Estimates, from a fitted model

# ML-estimated ionization energy [eV]; ML-estimated dielectric constant ε_∞
HfNi2Se2S2 6.00, 11.9
MgSnP2 5.72, 7.9
La2Ni3SnO4 4.39, 7.3
Zn0.62Sn1.38N2 5.53, 7.1
Hf0.3Zr0.7Se2 6.11, 9.6
Na3As2I9 6.13, 5.7
GaC 4.92, 7.9
R-3m Na4HgAs2 3.94, 6.4
In0.9Ga0.1As 5.38, 12.2
Al0.98Ga0.02P 6.36, 7.4
P-3m1 ZrS0.26Se1.74 6.27, 9.7
CsK2Ge0.2Sb0.8 1.79, 7.0
tellurium dibromide (Pnma) 6.26, 6.3
Fm-3m Rb3TbCl6 7.20, 2.43
Zn0.8Fe0.2SnP2 5.32, 13.8
Cu1.7Li0.3SnS3 5.46, 8.0
ZrS0.61Se1.39 6.35, 9.3
MoS0.81Se1.19 5.55, 13.1
H8C2S2I3N4Cl 6.55, 3.43
B0.2Ga0.8N 6.48, 4.98
TcSe0.7S1.3 5.57, 15.8
Zn0.4Sn1.6N2 5.26, 8.0
MgHg(HCN)4 6.74, 3.09
Li0.96Zn0.05Ge1.95Ga0.04N3 6.42, 4.54
ordered Al0.2Ga0.8Sb 4.91, 13.2
K3Sb2Br9 6.30, 4.19
H6PtCBr3N 6.20, 3.54
PPtS3 6.49, 7.2
MgBr 5.75, 4.42
CH5N2Ge0.9Si0.1Br3 6.43, 3.10
Fd-3m Sn3As4 5.21, 20.8
K4EuI6 4.65, 3.01